# Neural-network predictions for materials that may not exist (not simulated directly)

Y2Ni3Sc (R-3m) by ML-DFT (r2SCAN) => volume dependence of the magnetic moment, ∂ln m/∂ln V 4.15
Ca2Ni(OH)6 (P2_1/c) by ML-r²SCAN+U => volume dependence of the magnetic moment, ∂ln m/∂ln V 0.01
Ta6MnSc (Pm-3) by ML-DFT (r2SCAN) => volume dependence of the magnetic moment, ∂ln m/∂ln V 1.63
LaCrGa2Mo3Ru (I4/mmm) by ML-DFT (r2SCAN) => volume dependence of the magnetic moment, ∂ln m/∂ln V 2.64
Sr2CoTiO6 (C2/m) by ML-r²SCAN+U => volume dependence of the magnetic moment, ∂ln m/∂ln V 0.42
Sc5MnIn6Fe3Mo (Immm) by ML-DFT (r2SCAN) => volume dependence of the magnetic moment, ∂ln m/∂ln V 0.72
Fe48CoGe15 (Fmm2) by ML-DFT (r2SCAN) => volume dependence of the magnetic moment, ∂ln m/∂ln V 0.73
Cr10GeP3Ru (F-43m) by ML-DFT (r2SCAN) => volume dependence of the magnetic moment, ∂ln m/∂ln V 4.40
NiAsNO6 (R-3m) by ML-r²SCAN+U => volume dependence of the magnetic moment, ∂ln m/∂ln V 0.00
Nb4Zn15Fe5Au16 (P3m1) by ML-DFT (r2SCAN) => volume dependence of the magnetic moment, ∂ln m/∂ln V 0.79
Pt2PdCu (Pnma) by ML-DFT (r2SCAN) => volume dependence of the magnetic moment, ∂ln m/∂ln V 5.35
CuZr4Co2In4 (P2/m) by ML-DFT (r2SCAN) => volume dependence of the magnetic moment, ∂ln m/∂ln V 2.02